Machine-learning estimates, not calculations

ML-r²SCAN+rVV10 gives the body-centered cubic W(110)/K$_2$SiF$_6$(110) interface (remark: this method failed a lab check: work of separation) a W$_{sep}$ of 0.5 J/m^2.